The H$_{i}$ defect in tetragonal silver(II) oxide was studied in an ML model of the study of a defect (r²SCAN, against HSE06's band edges) (remark: further charges may be stable), where its energy of formation of the defect with the Fermi energy at the gap centre, in the growth limit that favours it equals 0.35 eV.
Within ML-r²SCAN with HSE06 band edges, interstitial Cd in Cd4ZnS5 in R3m (in the growth that favours it most) (remark: further charges may be stable) is found to have an E$_{form}$ (E$_F$ at midgap) of 0.90 eV.
Within ML-r²SCAN with HSE06 band edges, the W$_{Ta}$ defect in orthorhombic Pd$_3$Ta$_2$Se$_8$ in Pbam, orthorhombic (in the growth environment that most promotes this defect) (remark: further charges may be stable) is found to have an E$_{form}$ (E$_F$ at midgap) of 0.39 eV.
Within ML-r²SCAN with HSE06 band edges, the Au$_{Sc}$ defect in orthorhombic AuScS$_2$ in Pnma, orthorhombic (in the growth environment that most promotes this defect) (remark: further charges may be stable) is found to have an E$_{form}$ (E$_F$ at midgap) of 0.78 eV.
The V$_{Cs}$ defect in orthorhombic BiCs$_2$Sb$_2$ in Fmmm, orthorhombic (in the growth environment that most promotes this defect) was studied in ML-r²SCAN with HSE06 band edges (remark: further charges may be stable), where its E$_{form}$ (E$_F$ at midgap) equals 0.63 eV.
Within ML-r²SCAN+rVV10 with HSE06 band edges, Er on Cd's site in AgCdInSe3 in Cm (in the growth that favours it most) (remark: further charges may be stable) is found to have an E$_{form}$ (E$_F$ at midgap) of 1.16 eV.
The H$_{i}$ defect in monoclinic ordered CuGaTe$_{0.5}$S$_{1.5}$ in C2, monoclinic (in the growth environment that most promotes this defect) was studied in ML-r²SCAN with HSE06 band edges (remark: further charges may be stable), where its E$_{form}$ (E$_F$ at midgap) equals 1.85 eV.
The V$_{Hf}$ defect in tetragonal Hf$_2$Ba$_3$O$_7$ in I4/mmm, tetragonal (in the growth environment that most promotes this defect) was studied in ML-r²SCAN with HSE06 band edges (remark: further charges may be stable), where its E$_{form}$ (E$_F$ at midgap) equals 2.13 eV.
Within an ML model of the study of a defect (r²SCAN, against HSE06's band edges), the C$_{O}$ defect in hexagonal ZnO (zinc oxide) in P6$_3$mc, hexagonal (remark: further charges may be stable) is found to have an energy of formation of the defect with the Fermi energy at the gap centre, in the growth limit that favours it of 4.15 eV.
The H$_{i}$ defect in orthorhombic zinc monoarsenide (in the growth environment that most promotes this defect) was studied in ML-r²SCAN with HSE06 band edges (remark: further charges may be stable), where its E$_{form}$ (E$_F$ at midgap) equals 1.78 eV.
The V$_{O}$ defect in cubic Al$_5$Bi$_3$O$_{12}$ in Ia$\bar{3}$d, cubic (in the growth environment that most promotes this defect) was studied in ML-r²SCAN with HSE06 band edges (remark: further charges may be stable), where its E$_{form}$ (E$_F$ at midgap) equals 2.97 eV.
Within ML-r²SCAN with HSE06 band edges, interstitial Cu in HfO2 in Pbca (in the growth that favours it most) (remark: further charges may be stable) is found to have an E$_{form}$ (E$_F$ at midgap) of 3.46 eV.
The V$_{In}$ defect in orthorhombic ordered In$_{1.5}$Al$_{0.5}$Ge$_{0.5}$Sn$_{0.5}$As$_2$ in Imm2, orthorhombic was studied in an ML model of the study of a defect (r²SCAN+rVV10, against HSE06's band edges) (remark: further charges may be stable), where its energy of formation of the defect with the Fermi energy at the gap centre, in the growth limit that favours it equals 2.28 eV.
The V$_{Sr}$ defect in orthorhombic WSrSiN$_4$ in Pca2$_1$, orthorhombic (in the growth environment that most promotes this defect) was studied in ML-r²SCAN with HSE06 band edges (remark: further charges may be stable), where its E$_{form}$ (E$_F$ at midgap) equals 3.39 eV.
Within ML-r²SCAN with HSE06 band edges, the Se$_{As}$ defect in triclinic BaAs$_8$ in P$\bar{1}$, triclinic (in the growth environment that most promotes this defect) (remark: further charges may be stable) is found to have an E$_{form}$ (E$_F$ at midgap) of 1.25 eV.
Within an ML model of the study of a defect (r²SCAN, against HSE06's band edges), the H$_{i}$ defect in tetragonal ordered Cd$_{0.75}$Zn$_{0.25}$Te in I$\bar{4}$2m, tetragonal (remark: further charges may be stable) is found to have an energy of formation of the defect with the Fermi energy at the gap centre, in the growth limit that favours it of 1.98 eV.
B on Ge's site in MgCdGe2P4 in I-4 was studied in an ML model of the study of a defect (r²SCAN, against HSE06's band edges) (remark: further charges may be stable), where its energy of formation of the defect with the Fermi energy at the gap centre, in the growth limit that favours it equals 1.38 eV.
The Nb$_{Mo}$ defect in hexagonal MoW$_2$Se$_6$ in P$\bar{6}$m2, hexagonal (in the growth environment that most promotes this defect) was studied in ML-r²SCAN+rVV10 with HSE06 band edges (remark: further charges may be stable), where its E$_{form}$ (E$_F$ at midgap) equals -0.39 eV.
Within ML-r²SCAN+rVV10 with HSE06 band edges, the Se$_{S}$ defect in monoclinic PuLaTl$_2$S$_4$ in P2/m, monoclinic (in the growth environment that most promotes this defect) (remark: further charges may be stable) is found to have an E$_{form}$ (E$_F$ at midgap) of 0.19 eV.
Interstitial H in TlDy4In3Se8 in P-6m2 was studied in an ML model of the study of a defect (r²SCAN+rVV10, against HSE06's band edges) (remark: further charges may be stable), where its energy of formation of the defect with the Fermi energy at the gap centre, in the growth limit that favours it equals 1.10 eV.
Within an ML model of the study of a defect (r²SCAN+rVV10, against HSE06's band edges), the H$_{i}$ defect in cubic CoHg$_3$Te$_4$ in P$\bar{4}$3m, cubic (remark: further charges may be stable) is found to have an energy of formation of the defect with the Fermi energy at the gap centre, in the growth limit that favours it of 1.47 eV.
The As$_{S}$ defect in orthorhombic HfS$_3$ (hafnium trisulfide) in Cmcm, orthorhombic (in the growth environment that most promotes this defect) was studied in ML-r²SCAN+rVV10 with HSE06 band edges (remark: further charges may be stable), where its E$_{form}$ (E$_F$ at midgap) equals 1.76 eV.
O vacancy in SrLa2O4 in Pnma (in the growth that favours it most) was studied in ML-r²SCAN with HSE06 band edges (remark: further charges may be stable), where its E$_{form}$ (E$_F$ at midgap) equals -1.60 eV.